# Estimates from a network trained on simulations for known or invented materials (not first-principles results)

[ML-DFT (r2SCAN)] TaRuSePd [Pmmm]: density of states at the Fermi level = 0.553 per eV per atom
[ML-DFT (r2SCAN)] Li6Mg3Mn12Al2Au [#99]: density of states at the Fermi level = 0.444 per eV per atom
[ML-DFT (r2SCAN)] BaMg2IrGa [Amm2]: density of states at the Fermi level = 0.463 per eV per atom
[ML-DFT (r2SCAN)] V12AuSi3 [#47]: density of states at the Fermi level = 1.10 per eV per atom
[ML-DFT (r2SCAN)] Y3Pt2Au [#71]: density of states at the Fermi level = 0.593 per eV per atom
[ML-DFT (r2SCAN)] La4Sb3As3Ir4S4 [#111]: density of states at the Fermi level = 0.264 per eV per atom
[ML-DFT (r2SCAN)] MnAs4 [#15]: density of states at the Fermi level = 0.314 per eV per atom
[ML-r²SCAN+rVV10] Rh3MoTe2Se2S4 [P3m1]: density of states at the Fermi level = 0.285 per eV per atom